Machine-learning estimates, not calculations

With ML-predicted r2SCAN+rVV10, we obtain for Ir(111) on PtSi(011) (MnP structure) (remark: this method has passed no lab check, and failed one on pairs that react) a work of separation of 3.58 J/m².
Calculations on I4/mmm TiH2(101) on Pmmn Cu3Sn(100) with ML-predicted r2SCAN+rVV10 yield a work of separation of 1.84 J/m².
With ML-predicted r2SCAN+rVV10, we obtain for PaAs$_{2}$(001) [P4/nmm] covered by TiIr$_{3}$(100) [Pm$\bar{3}$m] a work of separation of 4.57 J/m².
With ML-predicted r2SCAN+rVV10, we obtain for P63mc Ru7B3(10-10) on Ibam V6Si5(010) a work of separation of 5.56 J/m².
With ML-predicted r2SCAN+rVV10, we obtain for HfO$_{2}$(001) [P4$_{2}$/nmc] covered by CrB$_{4}$(101) [Pnnm] (remark: this method failed a lab check: work of separation) a work of separation of 1.31 J/m².
With ML-predicted r2SCAN+rVV10, we obtain for Pm-3m SmRh(110) on Fd-3m YIr2(110) a work of separation of 3.54 J/m².
Calculations on GaS(0001) [P6$_{3}$/mmc] covered by GaSe(0001) [P6$_{3}$/mmc] with ML-predicted r2SCAN+rVV10 yield a work of separation of 0.29 J/m².
With ML-predicted r2SCAN+rVV10, we obtain for Ba$_{2}$BiSbO$_{6}$(11$\bar{2}$0) [R$\bar{3}$] covered by W(110) [Pm$\bar{3}$n] (remark: this method failed a lab check: work of separation) a work of separation of 2.52 J/m².
Calculations on Si$_{3}$N$_{4}$(10$\bar{1}$0) [P6$_{3}$/m] covered by Y$_{2}$BiO$_{2}$(001) [I4/mmm] with ML-predicted r2SCAN+rVV10 (remark: this method failed a lab check: work of separation) yield a work of separation of 2.72 J/m².
Calculations on Ba$_{2}$TiO$_{4}$(001) [P2$_{1}$/c] covered by TlBiTe$_{2}$(0001) [R$\bar{3}$m] with ML-predicted r2SCAN+rVV10 yield a work of separation of 0.64 J/m².
Calculations on Pm-3m FeRh(110) on Fm-3m CaSe(100) with ML-predicted r2SCAN+rVV10 (remark: this method failed a lab check: work of separation) yield a work of separation of 1.41 J/m².
Calculations on SrO(100) [Fm$\bar{3}$m] covered by YIr$_{2}$(110) [Fd$\bar{3}$m] with ML-predicted r2SCAN+rVV10 (remark: this method failed a lab check: work of separation) yield a work of separation of 1.56 J/m².